# Predictions of a model fitted to DFT for possibly hypothetical materials

When amorphous Co<sub>0.71</sub>B<sub>0.16</sub>Sr<sub>0.13</sub> alloy is calculated with ML-r2SCAN (remark: a learned potential made the glass), the density is 6.8 g/cm³. When a-Hf<sub>0.5</sub>W<sub>0.5</sub>O<sub>2.5</sub> is calculated with ML-r²SCAN+rVV10 (remark: a learned potential made the glass), the density is 6.9 g/cm³.